According to ML-r²SCAN, quasi-harmonic to first order, YO$_2$H$_2$Br in P$\bar{3}$m1 has an average linear CTE at 300 K (r2SCAN) of 16.5 ppm/°C.
At the ML-r2SCAN meta-GGA level, NbMnBaC$_2$ in Fmmm shows an α$_V$/3 at 300 K of 7.7 ppm/°C.
According to ML-r²SCAN, quasi-harmonic to first order, Cr$_2$Ti$_2$C$_3$ in R$\bar{3}$m has an average linear CTE at 300 K (r2SCAN) of 6.1 ppm/°C.
At the ML-r²SCAN, quasi-harmonic to first order level, AgW$_5$ in C2/m shows an average linear CTE at 300 K (r2SCAN) of 5.8 ppm/°C.